These calculated values have been blurred a little, so none is exact.

Question: For La incorporated on the Zr sublattice next to H in an interstitial position in baddeleyite (zirconium dioxide), what is the binding energy of the complex for (La_Zr-Hᵢ)⁺ from La_Zr⁰ + Hᵢ⁺ (positive means attraction) in approximate PBE0? Answer: -0.18 eV.
Turning to Cl incorporated on the Se sublattice next to Cl incorporated on the Se sublattice in 2H-tungsten diselenide, the approximate HSE06 hybrid DFT binding energy of the complex for neutral pair from neutral constituents (positive means attraction) amounts to 0.46 eV.
Method: approximate HSE06 hybrid DFT; property: metastable E_CBM - E(+/0); structure: Sn incorporated on the In sublattice next to a Ga vacancy defect in IGZO (InGaZnO₄) (P2/m, no. 10, atomically ordered alloy) (remark: the host may rearrange around Sn_In–v_Ga(+1)); value: about 1.34 eV.
Our approximate HSE06 (VASP, on a learned potential's structure, coarse mesh) estimate of the average segregation energy per defect for a Σ19(331) grain boundary in Ir with P at interstitial site 1 is -2.66 eV.
